Surrogate-model predictions

1. α-aluminium oxide (space group R-3c), complex formed by Ba replacing Al and an Al vacancy: ML-predicted HSE06 (remark: shallow levels aren't counted) (+2/+1) level relative to the valence band maximum 0.64 eV
2. monoclinic hafnium dioxide (space group P2₁/c), complex formed by La replacing Hf and interstitial N: ML-predicted HSE06 (remark: shallow levels aren't counted) (0/-1) level relative to the valence band maximum 2.84 eV
3. α-quartz silicon dioxide, complex formed by Fe replacing Si and an O vacancy: estimated HSE06 (remark: shallow levels aren't counted) (0/-1) level relative to the valence band maximum 3.91 eV
4. 4H-silicon carbide, complex formed by B replacing C and Li replacing Si: ML-estimated HSE06 (remark: shallow levels aren't counted) (0/-1) level relative to the valence band maximum 1.13 eV
5. β-Ga2O3 (space group C2/m), Mo on Ga's site next to Si on Ga's site: ML-estimated HSE06 (remark: shallow levels aren't counted) (+4/+3) level relative to the valence band maximum 1.1 eV